SrF2 (111)–Ni (111) interface by ML-r2SCAN+rVV10 with HSE06 band edges => electron barrier 3.50 eV
Pd(111) on Na2O(110) (antifluorite structure) by ML-r2SCAN+rVV10 with HSE06 band edges => electron barrier 1.42 eV
Cr(110) on SnO(001) (litharge structure) by ML-r2SCAN+rVV10 with HSE06 band edges => electron barrier -0.18 eV
CaF2 (111)–Cu (001) interface by ML-r2SCAN+rVV10 with HSE06 band edges => electron barrier 3.70 eV
Sr-terminated SrHfO3 (010)–Ga (010) interface by ML-r2SCAN+rVV10 with HSE06 band edges => electron barrier 2.04 eV
Sb(0001) on WO3(010) (monoclinic tungsten trioxide structure) by ML-r2SCAN+rVV10 with HSE06 band edges => electron barrier 0.17 eV
MgF2 (110)–Tl (0001) interface by ML-r2SCAN+rVV10 with HSE06 band edges => electron barrier 2.09 eV
LiCl (001)–Pd (001) interface by ML-r2SCAN+rVV10 with HSE06 band edges => electron barrier 4.10 eV
Cr(110) on GeO2(110) (rutile structure) by ML-r2SCAN+rVV10 with HSE06 band edges => electron barrier 0.67 eV
Ta3N5 (110)–Pb (001) interface by ML-r2SCAN+rVV10 with HSE06 band edges => electron barrier 0.28 eV
Pt3Sn(111) on Al2SiO5(101) (andalusite structure) by ML-r2SCAN+rVV10 with HSE06 band edges => electron barrier 3.42 eV
KBr (001)–Pb (001) interface by ML-r2SCAN+rVV10 with HSE06 band edges => electron barrier 2.53 eV
Mg-terminated KMgF3 (001)–Re (0001) interface by ML-r2SCAN+rVV10 with HSE06 band edges => electron barrier 4.68 eV
NaTaO3 (001)–Co (0001) interface by ML-r2SCAN+rVV10 with HSE06 band edges => electron barrier 0.28 eV
MgF2 (110)–Bi (0001) interface by ML-r2SCAN+rVV10 with HSE06 band edges => electron barrier 2.64 eV
LaInO3 (001)–Zn (0001) interface by ML-r2SCAN+rVV10 with HSE06 band edges => electron barrier 1.38 eV